formula & space group & system & theory & remark & result \\
\hline
MgSnAsP & I212121 & Se on Mg's site & ML-DD-RSH-CAM & further charges may be stable & acceptor ionization energy (0/-1) 1.5 eV \\
amorphous Sn86Zr14 oxide & - & - & ML-r²SCAN+rVV10 & a learned potential made the glass & formation energy relative to the pure elements -2.0 eV per atom \\
NiCa2N4F2 & No. 38 & - & ML-r²SCAN+U and HSE06 & - & ε(0) 9 \\
Mg3TeSe2 & No. 9 & substitutional Ti on the Mg site & ML-hybrid DFT (HSE06) & further charges may be stable & acceptor ionization energy (0/-1) 3.3 eV \\
In0.8125Ga0.1875As–In0.3125Al0.4375Ga0.25As heterointerface on a (001) InP substrate & - & - & ML-HSE06 with spin–orbit coupling & this method failed a lab check & VBM of the first layer relative to the second layer 0.3 eV \\
Rh5Co6Si(011) surface & No. 71 & - & ML-DFT (r2SCAN) & - & γ_surf 2.2 J/m2 \\
K2InS & Cmcm & - & ML-hybrid DFT (HSE06) & - & predicted energy gap 0.0 eV \\
Ni5Ga3 on top of F-terminated diamond(110) & - & - & ML-r²SCAN with HSE06 band edges & this method failed a lab check & barrier height Φ_Bn 0.8 eV \\
Al20.2Si17.2O58.9N3.8 glass & - & - & ML-r²SCAN+rVV10 & a learned potential made the glass & elastic modulus (E) 111 GPa \\
Ba2MnPdO6 & R-3m & - & ML-r²SCAN+U & without LO-TO splitting & top zone-centre optical mode 670 cm-1 \\
ZrNi on 4H-SiC(0001) & - & - & ML-r²SCAN with HSE06 band edges & this method failed a lab check & barrier height Φ_Bn 1.1 eV \\
Th2Au3Al4Ir2(130) surface & No. 65 & - & ML-DFT (r2SCAN) & - & work function Φ 3.9 eV \\